Output of a DFT surrogate (not first-principles results):

Formula & Symmetry & Functional & Result \\
\hline
hexagonal Ba3ScO3P & P6_3/mmc, hexagonal & ML-r²SCAN shifted to the HSE06 gap & E_onset (direct absorption, α = 1/μm) 2.18 eV \\
Ba8Rh3O & R-3m & ML-r²SCAN+rVV10 & Poisson's ratio 0.316 \\
tetragonal PtZr2CrN & P4/mmm, tetragonal & ML-DFT (r2SCAN) & Fermi-level DOS including spin-orbit effects 0.447 per eV per atom \\
tetragonal Pt4Rh4Ni & I4/mmm, tetragonal & ML-DFT (r2SCAN) & Fermi-level density of states 1.13 per eV per atom \\